Rough figures, taken from calculations and perturbed at random.

For F on O's site next to Ti on Hf's site in HfO2 (Pca21), approximate r2SCAN meta-GGA gives the binding energy (positive if they attract) (F_O(+1) + Ti_Hf(-1) → F_O–Ti_Hf(0)) as 0.60 eV.
The approximate r²SCAN with HSE06 band edges functional places the hole barrier for the Ga2AsSb(001)–Rh2Sn interface (remark: this method failed its lab check) at 0.1 eV.
Property: conduction offset (film less substrate); system: I4/mmm Sr4As2O(001) on F-43m AlAs(110); approximate r²SCAN+rVV10 with HSE06 band edges value: 1.10 eV.
This section concerns hexagonal CdS(0001)A/Ge2Sb2Te5(0001), whose valence offset (film less substrate) in approximate r²SCAN+rVV10 with HSE06 band edges is about -0.78 eV.
For a system consisting of the Pd–vacancy pair moving on the Ir sublattice in fcc iridium, the approximate r2SCAN meta-GGA activation energy of diffusion is about 4.37 eV.
In the approximate r2SCAN meta-GGA description of crystalline TaZr on amorphous ZrO2 with 4.5 O/nm² between them (remark: a learned potential made the glass), the unrelaxed work of separation is 3.48 J/m².
For Mn migration by the vacancy mechanism in W (Im-3m, bcc, on W's site, paired with a vacancy of W), the approximate r2SCAN meta-GGA activation energy of diffusion is about 5.6 eV.
With approximate r2SCAN meta-GGA, the migration barrier (within the (0 0 1) plane) for Ta hopping between interstitial positions in hexagonal boron nitride (charge state +2, unpaired electrons: 3) is 1.65 eV.
The approximate r²SCAN (VASP, relaxed, k points: 4, spin orbit: False) value of the shift of the electron barrier for Sb for Si in plane 1 (site 1, with 2 Pt and 2 Si as neighbours) at a contact of amorphous Pt0.50Si0.50 on Si, sample 2 is -0.2 eV.
When the N-Ta pair (N_O–Ta_Hf) in baddeleyite-type hafnium oxide is treated with approximate r2SCAN meta-GGA, the metastable transition level above valence band (+2/+1) is about 0.5 eV.
The table lists the approximate HSE06 hybrid DFT segregation energy (from the interior of In0.5Al0.5P) for boron incorporated on aluminum, gallium or indium sites at the interface between In0.5Al0.5P and the In0.5Ga0.5P(001) substrate (areal density 1.55 × 10¹⁴ cm⁻²) as about -0.1 eV.
The short answer is that the approximate r2SCAN meta-GGA energy relative to the main interface site (in place of Si, in the third atomic layer of Si0.75Ge0.25) for Zn_Ge or Zn_Si at the interface between Si and the Si0.75Ge0.25(001) substrate (areal density 1.66 × 10¹⁴ cm⁻²) (remark: the alloy is an ordered stand-in) is about -0.02 eV.
